Compound  Symmetry  Case  Functional  Remark  Result
trigonal Mo$_{2}$SrO$_{6}$  P$\bar{3}$1m, no. 162  (10$\bar{1}$1) surface plane, from the bulk band edges  ML-DFT-HSE06  -  E$_{vac}$ − E$_{VBM}$ 5.80 eV
monoclinic Ni$_{7}$Fe$_{2}$Ho$_{3}$  P2/m, no. 10  -  ML-DFT-r2SCAN  -  modulus of rigidity (G) 63 GPa
a-Fe$_{54}$B$_{25}$Ta$_{21}$  -  -  ML-DFT-r2SCAN  a learned potential made the glass  formation energy relative to the pure elements -0.03 eV atom⁻¹
triclinic C$_{30}$H$_{40}$CoN$_{6}$  P$\bar{1}$, no. 2  -  ML-DFT-HSE06  -  predicted band gap E$_{g}$ 3.46 eV
monolayer SnS on RhTe2  -  -  ML-r2SCAN+rVV10 with HSE06 band edges  this method failed a lab check  E$_{c}$ − E$_{F}$ at the interface 1.53 eV
TbAgSe2  P-421m  -  ML-r2SCANh  -  low-frequency dielectric constant 16.1
orthorhombic CdTbCsGe$_{2}$Se$_{6}$S  Cmcm, no. 63  -  ML-DFT-HSE06  4f levels left out  predicted band gap E$_{g}$ 2.27 eV
cubic RuHfBa$_{2}$O$_{6}$  Fm$\bar{3}$m, no. 225  -  ML-DFT-r2SCAN  -  modulus of rigidity (G) 97 GPa